Properties predicted by machine learning for known or invented materials (not first-principles results):

compound & space group & functional & result \\
\hline
TlUOBr$_{4}$ & C2/m, No. 12 & ML-r2SCAN + SOC & linear spin-splitting coefficient of the conduction band 0.000 eV Å \\
RbGaO2 & P-62c & ML-r2SCAN & magnetization M 0.00 μ_B/atom \\
intermetallic Zn$_{7}$Pd & Fmm2, No. 42 & ML-r2SCAN & opaque-surface solar absorptance α$_{sol}$ 24 % \\
titanium vanadium sulfide Ti$_{2}$VS$_{4}$ & C2/m, No. 12 & ML-r2SCAN+rVV10 & bulk modulus divided by modulus of rigidity 1.4 \\
lithium chromium rhodium oxide Li$_{2}$CrRhO$_{4}$ & R$\bar{3}$m, No. 166 & ML-r2SCAN+U & largest local moment 2.4 Bohr magnetons \\
intermetallic SrPd$_{6}$Au & P4/mmm, No. 123 & ML-r2SCAN & E 97 GPa \\
Mg$_{2}$V$_{3}$SiO$_{11}$ & C2, No. 5 & ML-r2SCAN + SOC & spin-splitting coefficient α$_{VB}$ 0.048 eV Å \\
Cu2RaTe3 & P-3m1 & ML-r2SCAN+rVV10 & unscreened free-electron (Drude) plasma energy 3.4 eV \\
Sr$_{4}$Al$_{6}$Mo$_{3}$Rh$_{2}$W & P1, No. 1 & ML-r2SCAN & Poisson ratio (ν) 0.27 \\
intermetallic La$_{3}$Au$_{4}$Sn$_{2}$ & C2/m, No. 12 & ML-r2SCAN & elastic constant C$_{13}$ 53 GPa \\
Sr3Li2Mg2As4 & P-3m1 & ML-r2SCAN & κ$_{L}$,min 0.74 W/(m·K) \\
cesium calcium vanadium telluride CsCaVTe$_{4}$ & P2$_{1}$/m, No. 11 & ML-HSE06 & predicted E$_{g}$^dir 1.1 eV \\